Predictions of a model fitted to DFT for possibly hypothetical materials (not first-principles results):

Q: What does ML-r²SCAN+rVV10, from the Fermi surface give for BiIn16SbTe6 (P2/m)?
A: The ⟨ωp⟩ is 3.2 eV.

Q: What does ML-r²SCAN give for Gd2Co3MgAs4 (P-4m2)?
A: The plasma frequency ωp is 3.0 eV.

Task: estimate the ML-r²SCAN result for Fe9ZrMg2 (R-3m).
Answer: plasma frequency ωp 3.5 eV

Q: What does ML-r²SCAN give for Co3GaV10Hf6 (P2_1/m)?
A: The plasma frequency ωp is 1.8 eV.

Task: estimate the ML-r²SCAN+rVV10 result for NdTa3Te8Mo3 (P1).
Answer: plasma frequency ωp 1.0 eV

Task: estimate the ML-r²SCAN+rVV10 result for CuRhCa2Sb2 (P-3m1).
Answer: plasma frequency ωp 4.0 eV

Task: estimate the ML-r²SCAN result for FeLuCs6O4 (P-31m).
Answer: plasma frequency ωp 1.1 eV

Q: What does ML-r²SCAN give for Au10Ag3Ti2Mg (C2)?
A: The plasma frequency ωp is 3.2 eV.

Task: estimate the ML-r²SCAN+rVV10 result for La2ScSe (Cmcm).
Answer: plasma frequency ωp 2.4 eV

Q: What does ML-r²SCAN give for Sn4AuCu5 (Immm)?
A: The plasma frequency ωp is 6.9 eV.

Q: What does ML-r²SCAN give for Sn3SbPd11S10 (Cm)?
A: The plasma frequency ωp is 1.8 eV.

Task: estimate the ML-r²SCAN result for Ru2SrMn3 (C2/m).
Answer: plasma frequency ωp 2.1 eV

Q: What does ML-r²SCAN give for Al2Zn3Ba (Cmmm)?
A: The plasma frequency ωp is 5.0 eV.

Task: estimate the ML-r²SCAN result for GaCo4Fe (C2/m).
Answer: plasma frequency ωp 5.8 eV

Task: estimate the ML-r²SCAN result for pyrite-type CuTe2.
Answer: unscreened plasma frequency ωp from the r²SCAN functional 3.6 eV

Task: estimate the ML-r²SCAN result for Ge2RhIn (P4/mmm).
Answer: plasma frequency ωp 6.1 eV

Q: What does ML-r²SCAN give for Pb2Sn18Ni5Y2Sr6 (R-3m)?
A: The plasma frequency ωp is 2.6 eV.

Task: estimate the ML-r²SCAN result for AuSr2Ba3 (I4/mmm).
Answer: plasma frequency ωp 2.0 eV

Q: What does ML-r²SCAN, from the Fermi surface give for In6Nb12Te12Se16S (F-43m)?
A: The ⟨ωp⟩ is 0.6 eV.

Q: What does ML-r²SCAN give for Pt2Al4Sr5 (Ibam)?
A: The plasma frequency ωp is 2.3 eV.

Task: estimate the ML-r²SCAN result for YLaIr4 (F-43m).
Answer: plasma frequency ωp 2.5 eV

Q: What does ML-r²SCAN give for Mn3Cr2V (P4/mmm)?
A: The plasma frequency ωp is 4.5 eV.

Q: What does ML-r²SCAN give for Zn4CuNi (C2/m)?
A: The plasma frequency ωp is 7.7 eV.

Q: What does ML-r²SCAN give for GePdGa2Al (Imm2)?
A: The plasma frequency ωp is 5.7 eV.

Task: estimate the ML-r²SCAN result for Cu3Rh2Sr (P6/mmm).
Answer: plasma frequency ωp 3.7 eV

Q: What does ML-r²SCAN give for RuTa2C (P6_3/mmc)?
A: The plasma frequency ωp is 4.5 eV.

Task: estimate the ML-r²SCAN+rVV10 result for ZrYSb2 (R-3m).
Answer: plasma frequency ωp 4.1 eV

Task: estimate the ML-r²SCAN result for SrY4S6 (Cmcm).
Answer: plasma frequency ωp 2.7 eV

Q: What does ML-r²SCAN give for Ir4ZrSi2 (P4_2/mnm)?
A: The plasma frequency ωp is 3.3 eV.

Q: What does ML-r²SCAN give for Ti2Mn3Sb2 (R3m)?
A: The plasma frequency ωp is 2.3 eV.

Q: What does ML-r²SCAN give for NbSc2B6 (Cm)?
A: The plasma frequency ωp is 4.2 eV.

Q: What does ML-r²SCAN give for Y2TiZn5 (R-3m)?
A: The plasma frequency ωp is 2.7 eV.